Machine-learning estimates, not calculations

With surrogate r2SCAN+rVV10, we obtain for tetragonal Gd<sub>2</sub>BiO<sub>2</sub>(101) grown on monoclinic In<sub>6</sub>S<sub>7</sub>(001) (remark: this method failed a lab check: work of separation) an ideal work of separation of 1.02 J/m².
Calculations on I4/mmm TaNi2(112) on Pnnm NiSb2(010) with surrogate r2SCAN+rVV10 yield an ideal work of separation of 2.95 J/m².
Calculations on hexagonal Hf<sub>5</sub>Si<sub>3</sub>(0001) grown on monoclinic Ca<sub>3</sub>WO<sub>6</sub>(001) with surrogate r2SCAN+rVV10 (remark: this method failed a lab check: work of separation) yield an ideal work of separation of 2.06 J/m².
With surrogate r2SCAN+rVV10, we obtain for orthorhombic Nb<sub>2</sub>C(100) grown on tetragonal LaCuOSe(101) (remark: this method failed a lab check: work of separation) an ideal work of separation of 2.04 J/m².
Calculations on hexagonal NbB<sub>2</sub>(0001) grown on monoclinic CoGe(001) with surrogate r2SCAN+rVV10 yield an ideal work of separation of 4.63 J/m².
Calculations on the V(110)–Si<sub>3</sub>N<sub>4</sub>(10−10) (β-silicon nitride structure) interface with surrogate r2SCAN+rVV10 (remark: this method failed its lab check) yield an ideal work of separation of 3.71 J/m².
Calculations on Pnnm PtO2(110) on Fm-3m CdF2(110) with surrogate r2SCAN+rVV10 yield an ideal work of separation of 1.24 J/m².
With surrogate r2SCAN+rVV10, we obtain for P21/c MoO2(100) on Pm-3m TlBr(110) (remark: this method failed a lab check: work of separation) an ideal work of separation of 0.69 J/m².
Calculations on I4/mmm Ca4Sb2O(001) on P63/mmc BaNiO3(11-20) with surrogate r2SCAN+rVV10 yield an ideal work of separation of 1.27 J/m².
With surrogate r2SCAN+rVV10, we obtain for Pm-3m LaMg(111) on Pm-3m ScAl3(111) an ideal work of separation of 2.24 J/m².
Calculations on orthorhombic Sr<sub>2</sub>GeSe<sub>4</sub>(010) grown on orthorhombic Rh<sub>2</sub>O<sub>3</sub>(010) with surrogate r2SCAN+rVV10 yield an ideal work of separation of 1.15 J/m².
Calculations on orthorhombic Cu<sub>3</sub>Al(021) grown on hexagonal CaAgP(10-10) with surrogate r2SCAN+rVV10 (remark: this method failed a lab check: work of separation) yield an ideal work of separation of 2.13 J/m².